{"compound": "Ba3Cr2WO9", "space_group": "P63/mmc", "method": "ML-r2SCAN+U", "mn* parallel to the (001) plane [m0]": 2.68}
{"compound": "ordered Cs0.5Na0.5F", "space_group": "R-3m, rhombohedral", "method": "ML-r2SCAN", "mn* parallel to the (001) plane [m0]": 0.50}
{"compound": "CsLi2VCl6", "space_group": "P4/nmm, tetragonal", "method": "ML-r2SCAN+U+rVV10", "mn* parallel to the (001) plane [m0]": 9.5}
{"compound": "NaTlUCl6", "space_group": "P-31c", "method": "ML-r2SCAN+U+rVV10", "mn* parallel to the (001) plane [m0]": 30}
{"compound": "Ba11Tc4O24", "space_group": "I4_1/a, tetragonal", "method": "ML-r2SCAN", "mn* parallel to the (001) plane [m0]": 6.9}
{"compound": "ordered RbBr0.8I0.2", "space_group": "P4/mmm, tetragonal", "method": "ML-r2SCAN", "mn* parallel to the (001) plane [m0]": 0.38}
{"compound": "CaPb4Te5", "space_group": "I4/mmm", "method": "ML-r2SCAN+rVV10", "mn* parallel to the (001) plane [m0]": 0.156}
{"compound": "Rb2SeCl4", "space_group": "I4/mmm", "method": "ML-r2SCAN+rVV10", "mn* parallel to the (001) plane [m0]": 0.58}
{"compound": "SbSBr", "space_group": "P3m1, trigonal", "method": "ML-r2SCAN+rVV10", "mn* parallel to the (001) plane [m0]": 0.242}
{"compound": "K2OsF6", "space_group": "P-3m1", "method": "ML-r2SCAN", "mn* parallel to the (001) plane [m0]": 27.5}
{"compound": "Rb3TiOF5", "space_group": "I4mm", "method": "ML-r2SCAN", "mn* parallel to the (001) plane [m0]": 15.9}
{"compound": "LiTaIn2H2N4", "space_group": "P-3m1", "method": "ML-r2SCAN", "mn* parallel to the (001) plane [m0]": 0.33}
{"compound": "CsAg7S4", "space_group": "P4/n", "method": "ML-r2SCAN", "mn* parallel to the (001) plane [m0]": 0.263}
{"compound": "Cs2BePoO6", "space_group": "I4/mmm, tetragonal", "method": "ML-r2SCAN", "mn* parallel to the (001) plane [m0]": 0.98}
{"compound": "RbV2MoAsO10", "space_group": "P6_3/mmc, hexagonal", "method": "ML-r2SCAN", "mn* parallel to the (001) plane [m0]": 2.52}
{"compound": "K3TiOF5", "space_group": "I4mm, tetragonal", "method": "ML-r2SCAN", "mn* parallel to the (001) plane [m0]": 15.5}
{"compound": "YTaO4", "space_group": "I41/a", "method": "ML-r2SCAN", "mn* parallel to the (001) plane [m0]": 2.29}
{"compound": "K2WSe4", "space_group": "P-4m2, tetragonal", "method": "ML-r2SCAN+rVV10", "mn* parallel to the (001) plane [m0]": 0.87}
{"compound": "NaGaSe2", "space_group": "R-3m", "method": "ML-r2SCAN+rVV10", "mn* parallel to the (001) plane [m0]": 0.264}
{"compound": "Na2LiTaNb2O6", "space_group": "P-6m2, hexagonal", "method": "ML-r2SCAN", "mn* parallel to the (001) plane [m0]": 1.73}
{"compound": "RbNa2BN2", "space_group": "I4/mmm, tetragonal", "method": "ML-r2SCAN", "mn* parallel to the (001) plane [m0]": 0.42}
{"compound": "YMoF6", "space_group": "R-3, rhombohedral", "method": "ML-r2SCAN+U", "mn* parallel to the (001) plane [m0]": 3.5}
{"compound": "Cs5Ca2PaCl13", "space_group": "I4/mmm, tetragonal", "method": "ML-r2SCAN+rVV10", "mn* parallel to the (001) plane [m0]": 9.6}
{"compound": "CaBeSi2C3", "space_group": "P6_3/mmc, hexagonal", "method": "ML-r2SCAN", "mn* parallel to the (001) plane [m0]": 0.35}
{"compound": "Ti2Tl4Hg2GeSe10", "space_group": "R-3, rhombohedral", "method": "ML-r2SCAN+rVV10", "mn* parallel to the (001) plane [m0]": 1.15}
{"compound": "Cs2P2Te", "space_group": "R-3m, rhombohedral", "method": "ML-r2SCAN+rVV10", "mn* parallel to the (001) plane [m0]": 0.76}
{"compound": "KMgAl3N4", "space_group": "I4_1/a, tetragonal", "method": "ML-r2SCAN", "mn* parallel to the (001) plane [m0]": 0.36}
{"compound": "Y2CuCaO6", "space_group": "R-3, rhombohedral", "method": "ML-r2SCAN+U", "mn* parallel to the (001) plane [m0]": 6.6}
{"compound": "BaGaSnH", "space_group": "R3m, rhombohedral", "method": "ML-r2SCAN", "mn* parallel to the (001) plane [m0]": 0.075}
{"compound": "Fr4K3NaCl8", "space_group": "R-3m, rhombohedral", "method": "ML-r2SCAN+rVV10", "mn* parallel to the (001) plane [m0]": 0.41}
{"compound": "KCaNiAtO6", "space_group": "P312, trigonal", "method": "ML-r2SCAN+U", "mn* parallel to the (001) plane [m0]": 0.72}
{"compound": "Na7GdO6", "space_group": "R3, rhombohedral", "method": "ML-r2SCAN", "mn* parallel to the (001) plane [m0]": 0.75}